Estimates, from a fitted model

# ML-estimated volume per atom [Å³]; ML-estimated bulk modulus [GPa]; ML-estimated temperature of fusion [K]
Fe0.48Cr0.52Sb2 is 21.1 85 1100
Ho$_{4}$MgSi$_{4}$Ni$_{2}$ is 18.76 97 1700
CsHPd$_{2}$S$_{4}$O$_{16}$ is 14.46 21.2 700
NiPdFeO$_{4}$ is 10.70 166 1400
Ce$_{2}$Fe$_{7}$P$_{4}$ is 13.87 130 1600
Pb0.94S0.06Te is 33.0 41.0 1100
LaIrClO4 (Pc) is 15.20 99 1400
Be$_{2}$AuO$_{3}$F is 11.27 84 1300
O$_{10}$AuC$_{6}$Br is 14.18 14.5 510
La$_{7}$Se$_{2}$Ge$_{2}$ is 29.9 57 1700
CrPb$_{2}$OF$_{6}$ is 14.47 49.4 940
CsLaSe2 is 35.8 33.6 1600
Li0.4Ag0.6GaSe2 is 23.8 48.7 1100
Zr$_{2}$P$_{3}$H$_{7}$Se$_{13}$N is 21.3 17.3 710
Pr$_{4}$TlCo$_{4}$ is 22.5 57 990
Ba$_{0.9}$K$_{0.1}$O$_{2}$ is 16.83 68 1400
SrBr$_{2}$O$_{2}$I$_{4}$ is 31.5 18.4 580
Cu$_{2}$Ge$_{4}$Bi$_{12}$NiSe$_{25}$ is 26.0 39.4 910
Nb$_{2}$GaF is 15.12 146 1500
NbTa$_{2}$S$_{8}$ is 20.6 40.8 1400
B2Ru3Bi2 is 15.43 155 1300
Rh$_{7}$Sr$_{8}$AuBrO$_{2}$ is 22.6 73 1400
Ca0.91Y0.32F2.09 is 14.42 74 1400
Ir$_{3}$Te$_{6}$Yb$_{2}$ is 24.8 67 1500